| formula | functional | remark | result |
|---|---|---|---|
| GaAsSb (Sb content 75%)/InAlAs (In content 62.5%) interface, pseudomorphic on InP(001) | ML-HSE06 + spin-orbit coupling | this method failed a lab check | valence band offset of GaAs₀.₂₅Sb₀.₇₅ with respect to In₀.₆₂₅Al₀.₃₇₅As 0.8 eV |
| In0.1875Ga0.8125As/ZnSe0.25Te0.75 on AlSb(110) | ML-HSE06 + spin-orbit coupling | this method failed a lab check | valence band offset of In₀.₁₈₇₅Ga₀.₈₁₂₅As with respect to ZnSe₀.₂₅Te₀.₇₅ 0.4 eV |